Every entry in this file is a machine-learned estimate of what the listed functional would return, not a calculated or measured result. Some random noise has been added.

For the CaAl2/Si(001) heterointerface hosting substitutional In on the Si site (remark: an idealized interface), the bulk-to-interface segregation energy expected from ML-predicted r2SCAN is -2.11 eV.
Q: What is the ML-predicted r2SCAN bulk-to-interface segregation energy for a substitutional C atom at the buried interface of W-covered Si(110) (remark: an idealized interface)? A: -1.28 eV.
This section concerns the Sc interstitial at an interface site in the amorphous Zr0.9Al0.1O1.95/Si(001) stack (remark: an idealized interface; a learned potential made the glass), whose segregation energy (energy change on moving the dopant from inside the semiconductor to its most stable interface site) in ML-predicted r2SCAN is -3.2 eV.
The ML-predicted r2SCAN number for the interface segregation energy (referenced to the dopant inside the semiconductor, negative if the best interface site attracts it) of an interstitial Li atom at an interface site in the La/SiGe(001) stack (remark: an idealized interface) is -0.7 eV.
Property: segregation energy (final minus initial energy as the dopant leaves the semiconductor interior for the best interface site); system: the Hf interstitial at the interface of Si(001) with an overlayer of amorphous HfTiO4 (remark: an idealized interface; a learned potential made the glass); ML-predicted r2SCAN value: -2.90 eV.
Question: For the F interstitial at the W/SiGe(110) interface (remark: an idealized interface), what is the bulk-to-interface segregation energy in ML-predicted r2SCAN? Answer: -0.67 eV.
Property: interfacial dopant segregation energy; system: an extra B atom between lattice sites at the buried interface of WSi2-covered Si(001) (remark: an idealized interface); ML-predicted r2SCAN value: about -3.3 eV.
ML-predicted r2SCAN predicts the segregation energy per atom (most stable interface position minus a position inside the semiconductor) for the Sc_i defect at the interface that Si(110) forms with HfW2 (relaxed from COD 1538989) (remark: an idealized interface) to be -1.5 eV.
For reference, the ML-predicted r2SCAN segregation energy (best interface site versus semiconductor bulk, negative values favour pile-up) for one Fe atom in an interstitial position in the interfacial region of amorphous Sn0.6Zn0.4O1.6/Si(001) (remark: an idealized interface; a learned potential made the glass) is -0.3 eV.
If you need the segregation energy (final minus initial energy as the dopant leaves the semiconductor interior for the best interface site) for the V3Si/Ge(001) heterointerface hosting the Cl interstitial (remark: an idealized interface), ML-predicted r2SCAN gives -3.87 eV.
The ML-predicted r2SCAN functional places the interfacial dopant segregation energy for Zn substituting for Si at the plane of contact between Zr2Cu and Si(111) (remark: an idealized interface) at about -1.9 eV.
Based on ML-predicted r2SCAN, the energy of segregation (dopant at the optimal interface site minus dopant in the semiconductor) for NiSi2 on Ge(001) with S on a host lattice site at the interface (remark: an idealized interface) is estimated at -2.15 eV.
In ML-predicted r2SCAN, the bulk-to-interface transfer energy (dopant energy at the best interface site minus that in the semiconductor) associated with Mo at an interstitial site at the buried interface of Y2In-covered Si(111) (remark: an idealized interface) is -1.52 eV.
ML-predicted r2SCAN predicts the interfacial segregation energy for the Ni2B/Si(111) heterointerface hosting Pd at an interstitial site (remark: an idealized interface) to be -2.0 eV.
